Estimates from a network trained on simulations for real and hypothetical materials (not first-principles results):

With ML-r2SCAN+U, we obtain for Zn3Fe2Ge3O12 (P1) a bulk modulus of 148 GPa.
Calculations on Cu5MgAs4 (I41cd) with ML-HSE yield an estimated band gap of 0.00 eV.
Calculations on I4/mmm OsAl2(101) on P3m1 CuScS2(11-20) with ML-r2SCAN+rVV10 with HSE06 band edges yield a valence offset (film less substrate) of 0.84 eV.
Calculations on the junction between CdSTe (Te fraction 0.125) and In0.75Al0.25As0.4375P0.5625 on a (001) InP substrate with ML-HSE06+SOC (remark: this method failed a lab check) yield an electron barrier from the first layer into the second of 0.38 eV.
With ML-r2SCAN+U, we obtain for LiMgMnMoO4 (I-4m2) a shear modulus of 87 GPa.
Calculations on a film of cobalt monoantimonide on a-HfO2 with ML-r²SCAN (remark: a learned potential made the glass) yield a unrelaxed work of separation of 0.18 J/m².
With ML-r²SCAN, we obtain for CuSbS2 (copper antimony disulphide) (C2/m) a bulk modulus of 37.9 GPa.
With ML-r2SCAN+rVV10, we obtain for calcium metaniobate (100) on molybdenum disilicide (001) (remark: this method failed a lab check) a work of separation of 0.63 J/m².
With ML-r2SCAN+rVV10, we obtain for I4/mmm Sr4As2O(001) on F-43m ZnTe(100) (remark: this method failed a lab check) a work of separation of 0.90 J/m².
With ML-r2SCAN+rVV10, we obtain for a zinc (0001) coating on tantalum pentoxide (100) (remark: this method failed a lab check) a work of separation of 0.50 J/m².
With ML-r²SCAN, we obtain for CdAg6Li (P4/mmm) an estimated band gap of 0.00 eV.
Calculations on HfSiS (001) on LiPb (01-12) with ML-r2SCAN+rVV10 (remark: this method failed a lab check) yield a work of separation of 0.61 J/m².
Calculations on La4AsP3 (Cmmm) with ML-r²SCAN yield a formation energy of -1.82 eV/atom.
With ML-r2SCAN+rVV10 with HSE06 band edges, we obtain for a sodium (110) coating on Sr-terminated strontium stannate (010) an electron barrier of 0.05 eV.
Calculations on Mg5SrBr12 (C2/m) with ML-r2SCAN+rVV10 yield a hole mass of 2.35 m_e.
Calculations on In0.75Ga0.25As0.9375Sb0.0625/Ge on GaAs(001) with ML-HSE06+SOC (remark: this method failed a lab check) yield a hole barrier from the first layer into the second of -0.17 eV.
With ML-r²SCAN, we obtain for CH2N6O2 (P-1) a mean linear thermal expansion at 300 K of 26.0 ppm/K.
Calculations on IrNbP (P3) with ML-r²SCAN yield a mean linear thermal expansion at 300 K of 6.4 ppm/K.
Calculations on C32H26O2 (P-1) with ML-r2SCAN+rVV10 yield a bulk modulus of 12.7 GPa.
Calculations on Na2PtBr4 (I4/mmm) with ML-r2SCAN+rVV10 yield an estimated band gap of 1.53 eV.
Calculations on Ca vacancy diffusion in Sr4CaO8 (R-3m) (ion charge: 2, path: the easiest) with ML-r2SCAN+U on a learned potential's paths yield a migration barrier of 1.92 eV.
With ML-r²SCAN, we obtain for amorphous SiO2/HfO2 with an oxide layer of 75% P and 25% Lu (remark: a learned potential made the glass; this method failed a lab check; the HfO2 is largely crystalline) a threshold shift of -0.378 V.
With ML-r²SCAN, we obtain for copper containing dissolved strontium at 450 kelvin a free energy of segregation to grain boundaries of -1.99 eV.
With ML-r2SCAN+rVV10 with HSE06 band edges, we obtain for hafnium (0001) on Bi2OS2 (001) (remark: this method failed a lab check) an electron barrier of -0.41 eV.
With ML-r²SCAN, we obtain for the neutral V_Au defect in Au2YO4 (C2/c) (Au-rich) a formation energy of 2.13 eV.
Calculations on Al7Ga6 (C2/m) with ML-r²SCAN yield a shear modulus of 14.6 GPa.
Calculations on LiCrW2O8 (C2/c) with ML-r2SCAN+U yield an estimated band gap of 2.67 eV.
With ML-r2SCAN+U, we obtain for MgMn3Al2O9 (Pmn21) a shear modulus of 84 GPa.
With ML-r2SCAN+rVV10, we obtain for a bilayer of MnBr2 (remark: this method failed a lab check) a work of separation of 0.195 J/m².
Calculations on the V_Ca defect in CaSr2N2 (Ibam) (in the growth that favours it most) with ML-r2SCAN+rVV10 with HSE06 band edges (remark: further charges may be stable) yield a formation energy with Fermi level in mid gap of 2.30 eV.
Calculations on amorphous silicon yttrium oxynitride (Y/(Si+Y) = 0.33, N/(N+O) = 0.4) with ML-HSE (remark: a learned potential made the glass) yield an estimated gap with tail states of 4.42 eV.
Calculations on AcAl3Ge3 (R-3) with ML-r²SCAN yield a shear modulus of 39.8 GPa.